Calculated results with some random noise added

- θ-Al2O3 (space group C2/m), complex of Mg substituting for Al and N substituting for O: approximate HSE06 (remark: Mg_Al–N_O(+3) has rearranged away from the named sites; the host may rearrange around Mg_Al–N_O(+3)) pair binding energy for a Fermi level at the valence band's top 1.26 eV
- diamond (C), single P atom replacing C as a nearest neighbour of O on the C sublattice: approximate HSE06 binding energy with the Fermi level at mid-gap 1.68 eV
- polar orthorhombic HfO2, Zr-on-Hf substitution adjacent to Y at a site normally held by Hf: approximate HSE06 energy lowering upon pairing, Y_Hf(-1) + Zr_Hf(0) → Y_Hf–Zr_Hf(-1) -0.01 eV
- hexagonal La2O3, F on O's site next to Hf on La's site: approximate HSE06 (remark: a level of F_O(0) may be missing) binding energy (positive if they attract) (F_O(0) + Hf_La(-1) → F_O–Hf_La(-1)) 0.42 eV
- beta-Ga2O3 (space group C2/m), Ca occupying one Ga site as a nearest neighbour of a vacant Ga site: approximate HSE06 (remark: Ca_Ga–v_Ga(0) can rearrange into a lower defect; Ca_Ga–v_Ga can rearrange into a lower defect; v_Ga(+1) can rearrange into a lower defect; the host may rearrange around v_Ga(+1); v_Ga can rearrange into a lower defect) binding energy (positive if they attract) (Ca_Ga(-1) + v_Ga(+1) → Ca_Ga–v_Ga(0)) 1.31 eV
- β-Si3N4, Ge atom occupying a Si site next to Ge in place of one Si atom: approximate HSE06 charge-conserving binding energy for Ge_Si(-2) + Ge_Si(0) → Ge_Si–Ge_Si(-2) -0.26 eV
- cubic InP (space group F-43m), N on P's site next to Si on In's site: approximate HSE06 Fermi-level-dependent binding energy at the conduction band's bottom -0.14 eV
- wurtzite ZnO, N substituting for O next to a Li_i interstitial: approximate HSE06 energy lowering upon pairing, N_O(-1) + Li_i(+1) → N_O–Li_i(0) 0.48 eV
- rhombohedral LaAlO3 (space group R-3c), Ca_La substitution paired with a N_O substitution: approximate HSE06 (remark: Ca_La–N_O(+6) may not be converged) binding energy (positive if they attract) (Ca_La(+1) + N_O(+4) + h⁺ → Ca_La–N_O(+6)) 1.87 eV
- HfSiO4 (space group I41/amd), substitutional Y on the Hf site and N on the O sublattice on neighbouring sites: approximate HSE06 (remark: N_O–Y_Hf(+4) may not be converged; the host may rearrange around N_O–Y_Hf(+4); N_O(+5) may not be converged; the host may rearrange around N_O(+5)) pair binding energy (N_O(+5) + Y_Hf(-1) → N_O–Y_Hf(+4)) 1.77 eV
- cassiterite (SnO2), Sb on Sn's site next to interstitial H: approximate HSE06 neutral-state association energy -0.13 eV
- w-AlN, vacancy of Al next to a vacancy of N: approximate HSE06 (remark: v_Al can rearrange into a lower defect) pair binding energy (v_Al(-2) + v_N(+1) → v_Al–v_N(-1)) 2.96 eV